Surrogate-model predictions for materials that may not exist (not calculations)

Ca<sub>3</sub>Ag<sub>3</sub>Sn (space group #12), (110) surface
functional: ML-BEEF-vdW, on RPBE's structures
energy of adsorption E<sub>ad</sub> of sulfur at the BEEF-vdW level: -2.45 eV

Cu<sub>3</sub>ZnS<sub>8</sub> (space group #148), (14-50) surface
functional: ML-RPBE
E<sub>ad</sub> of N using RPBE: 1.41 eV

Ni<sub>2</sub>TiO<sub>4</sub> (space group #227), (110) surface
functional: an ML model of the study of adsorption in HSE06+D4 (starting from r2SCAN's structures)
E<sub>ads</sub> of CO (HSE06+D4): -0.99 eV

MgPd<sub>2</sub>Zn<sub>2</sub> (space group #12), (001) surface
functional: ML-DFT (r2SCAN)
r2SCAN-calculated carbon adsorption energy ΔE_C: 4.18 eV

La3Ni4Zn4 (space group Immm), (011) surface
functional: ML-RPBE
E<sub>ad</sub> of H using RPBE: -0.48 eV

HgCd<sub>2</sub>ZnTe<sub>4</sub> (space group #115), (112) surface
functional: an ML model of the study of adsorption in HSE06+D4 (starting from r2SCAN+rVV10's structures)
ΔE<sub>ads</sub> of S (HSE06-D4): 0.47 eV

Mg<sub>2</sub>GeS<sub>4</sub> (space group #121), (001) surface
functional: ML-RPBE
E<sub>ad</sub> of O using RPBE: 1.44 eV

Rh4GaSi3 (space group R3), (0001) surface
functional: an ML model of the study of adsorption in HSE06+D4 (starting from r2SCAN's structures)
ΔE<sub>ads</sub> of H (HSE06-D4): -0.24 eV

BeZn<sub>2</sub>Si<sub>3</sub>Sb<sub>6</sub> (space group #43), (110) surface
functional: an ML model of the study of adsorption in HSE06+D4 (starting from r2SCAN's structures)
ΔE<sub>ads</sub> of O (HSE06-D4): -0.68 eV

Mn<sub>2</sub>O<sub>3</sub> (space group #63), (131) surface
functional: ML-RPBE
E<sub>ads</sub> of OH (RPBE): 0.61 eV

Rh2TiN3 (space group P-3m1), (10-12) surface
functional: ML-RPBE
E<sub>ad</sub> of H using RPBE: -0.43 eV

CrTiSe2 (space group P-3m1), (10-10) surface
functional: ML-RPBE
E<sub>ad</sub> of O using RPBE: -1.06 eV

BiIn<sub>2</sub>O<sub>5</sub> (space group #15), (111) surface
functional: ML-RPBE
E<sub>ad</sub> of H using RPBE: -1.66 eV

MoY (space group #51), (001) surface
functional: an ML model of the study of adsorption in HSE06 (starting from r2SCAN's structures)
hydrogen adsorption energy calculated with the HSE06 hybrid functional: -0.94 eV

Lu3Pt (space group Pm-3m), (111) surface
functional: ML-RPBE
E<sub>ad</sub> of H using RPBE: -0.84 eV

Ba<sub>2</sub>Al<sub>3</sub> (space group #15), (100) surface
functional: ML-RPBE
E<sub>ad</sub> of H using RPBE: -0.38 eV